{"compound": "monoclinic As2 Mg3 P2 Sb2", "space_group": "C2/m, No. 12", "method": "ML-r2SCAN+rVV10", "B_0 [GPa]": 47}
{"compound": "hexagonal Ge6 Sc1 Ti6", "space_group": "P6/mmm, No. 191", "method": "ML-r2SCAN, quasi-harmonic to first order", "average linear CTE at room temperature (r2SCAN) [10⁻⁶/K]": 10}
{"compound": "Au(111) on Ti2N(110)", "method": "ML-r2SCAN+rVV10", "remark": "this method failed a lab check", "interface separation energy [J/m²]": 3.4}
{"compound": "cubic HfN(100) on cubic InSb(111)A", "method": "ML-r2SCAN+rVV10 with HSE06 band edges", "remark": "this method failed a lab check", "n-type SBH [eV]": 0.0}
{"compound": "Hf3W/amorphous HfO2", "method": "ML-r2SCAN meta-GGA", "remark": "a learned potential made the glass", "unrelaxed work of separation [J/m²]": 3.8}
{"compound": "amorphous Si68Al20B12 oxynitride with 39% N", "method": "ML-r2SCAN+rVV10", "remark": "a learned potential made the glass", "elastic modulus [GPa]": 135}
{"compound": "Sr3Zn3In17Sn4P3", "space_group": "P4/mmm", "method": "ML-r2SCAN meta-GGA", "B_0 [GPa]": 46}
{"compound": "triclinic Cu5 O24 Si8 Sr3", "space_group": "P1, No. 1", "method": "ML-HSE06 hybrid DFT", "estimated E_gap [eV]": 4.0}
{"compound": "tetragonal Sc2 Se1 Si1(114)", "space_group": "I41/amd, No. 141", "method": "ML-r2SCAN meta-GGA", "electron work function [eV]": 4.1}
{"compound": "tetragonal Pt2Si(112) on trigonal CaMg2N2(0001)", "method": "ML-r2SCAN+rVV10 with HSE06 band edges", "remark": "this method failed a lab check", "n-type SBH [eV]": 2.6}
{"compound": "CeBr2", "space_group": "P63/mmc", "method": "ML-HSE06 hybrid DFT", "ε_∞": 5.9}
{"compound": "Zn(10-10)/single-layer MoSe2 contact", "method": "ML-r2SCAN+rVV10 with HSE06 band edges", "remark": "this method failed a lab check", "n-type SBH [eV]": 0.7}
{"compound": "In0.25Ga0.75As0.125Sb0.875/MgSe1−xTex (x = 0.3125) heterostructure on AlSb(001)", "method": "ML-HSE06+SOC", "remark": "this method failed a lab check", "conduction band offset ΔE_c (positive if lower in In0.25Ga0.75As0.125Sb0.875) [eV]": 0.7}
{"compound": "monoclinic ordered GeTe0.5S0.5", "space_group": "C2/m, No. 12", "method": "ML-r2SCAN and r2SCAN+rVV10", "static ε_r": 56}
{"compound": "PdBi2/single-layer Bi2Se3 contact", "method": "ML-r2SCAN+rVV10", "unrelaxed work of separation W_sep [J/m²]": 0.4}
{"compound": "gallium-bismuth-selenium glass (36 at.% Ga, 33 at.% Bi and 31 at.% Se)", "method": "ML-r2SCAN with HSE06's shift", "remark": "a learned potential made the glass; this method failed a lab check", "estimated Tauc bandgap E_g [eV]": 0.8}